Output of a DFT surrogate for materials that may not exist:

ML-HSE gives La_K in tetragonal potassium alanate (KAlH4) [P42/nmc] (remark: further charges may be stable) an acceptor ionization energy (0/−1) of 5.4 eV.
ML-HSE predicts that I_Se in monoclinic TeSe5 [C2] (remark: further charges may be stable) has an acceptor ionization energy (0/−1) of 1.1 eV.
ML-r2SCAN with HSE06 band edges gives Mg on Ga's site in GaTaO4 [Pnc2] (remark: further charges may be stable) an acceptor ionization energy (0/−1) of 1.0 eV.
ML-HSE predicts that V_Bi in triclinic bismuth oxide (Bi2O3) [P-1] (remark: further charges may be stable) has an acceptor ionization energy (0/−1) of 1.0 eV.
ML-DD-RSH-CAM predicts that La_Ca in triclinic Ca2ZrTiSi2O10 [P-1] (remark: further charges may be stable) has an acceptor ionization energy (0/−1) of 5.9 eV.
ML-DD-RSH-CAM predicts that Li on Ca's site in Ca2SnO4 [Pbam] (remark: further charges may be stable) has an acceptor ionization energy (0/−1) of 2.2 eV.
ML-HSE predicts that V_Sn in trigonal CaSn2S3 [P-3m1] (remark: further charges may be stable) has an acceptor ionization energy (0/−1) of 0.0 eV.
ML-r2SCAN with HSE06 band edges gives N on Se's site in Cu2CdGeSe2S2 [C2] (remark: further charges may be stable) an acceptor ionization energy (0/−1) of 0.2 eV.
ML-r2SCAN with HSE06 band edges gives As_S in orthorhombic boron sulfide (B2S3) [Cmc21] (remark: further charges may be stable) an acceptor ionization energy (0/−1) of 1.4 eV.
ML-r2SCAN with HSE06 band edges predicts that S on F's site in CaClF [P4/nmm] (remark: further charges may be stable) has an acceptor ionization energy (0/−1) of 3.0 eV.
ML-HSE predicts that O_F in orthorhombic tin(IV) fluoride (SnF4) [Fdd2] (remark: further charges may be stable) has an acceptor ionization energy (0/−1) of 3.7 eV.
ML-HSE predicts that Pm on Li's site in Li4GeO4 [Cmcm] (remark: further charges may be stable; 4f levels left out) has an acceptor ionization energy (0/−1) of 5.6 eV.